Estimated by a model fitted to DFT

crystal; theory; remark; work of separation [J/m²]
monoclinic tungsten trioxide-type WO3(010)/Cu(001) interface; estimated r2SCAN+rVV10; this method failed a lab check: a work of adhesion's change between two substrates; 0.9
film of Co2FeSi(110) (Fm-3m) on KZnF3(100) (Pm-3m); estimated r2SCAN+rVV10; this method failed a lab check: work of separation; 1.2
Fm-3m Pd(100) on Pm-3m NbO(110); estimated r2SCAN+rVV10; -; 2.9
film of Cu2CdSnTe4(001) (I-42m) on TiPtGe(100) (F-43m); estimated r2SCAN+rVV10; -; 1.9
GeO2(0001) (quartz type)/Pd(111) interface; estimated r2SCAN+rVV10; this method failed a lab check: a work of adhesion's change between two substrates; 0.6
Ti-terminated 211 MAX-type Ti2AlN(0001)/Pt(001) interface; estimated r2SCAN+rVV10; this method has passed no lab check, and failed one on pairs that react; 6.7
film of ErSb(100) (Fm-3m) on YH2(111) (Fm-3m); estimated r2SCAN+rVV10; -; 1.4
film of W(111) (Pm-3n) on LuMg(100) (Pm-3m); estimated r2SCAN+rVV10; -; 4.2
film of W(110) (Im-3m) on InGaO3(0001) (P6_3/mmc); estimated r2SCAN+rVV10; this method failed a lab check: work of separation; 2.5
film of Zr5Te6(11-20) (P-3m1) on BaNbO3(110) (Pm-3m); estimated r2SCAN+rVV10; -; 1.4
film of InP(110) (F-43m) on Ca3SnO(110) (Pm-3m); estimated r2SCAN+rVV10; -; 1
film of YMg(111) (Pm-3m) on NdMg2(111) (Fd-3m); estimated r2SCAN+rVV10; -; 1.9
film of AgInSe2(110) (I-42d) on InAs(110) (F-43m); estimated r2SCAN+rVV10; -; 1.1
delafossite-type PtCoO2(11−20)/Re(0001) interface; estimated r2SCAN+rVV10; this method has passed no lab check, and failed one on pairs that react; 3.2
Fd-3m YPt2(110) on I4/mcm Pt3Ge(112); estimated r2SCAN+rVV10; -; 4.1
film of Be(0001) (P6_3/mmc) on CdS(0001)B (P6_3mc); estimated r2SCAN+rVV10; this method failed a lab check: work of separation; 1.2